Task: estimate the ML-r²SCAN+rVV10 result for a film of cubic NaBr(100) on orthorhombic NaMgF3(001) (remark: this method failed a lab check).
Answer: work per unit area to separate the interface into two free surfaces 0.41 J m-2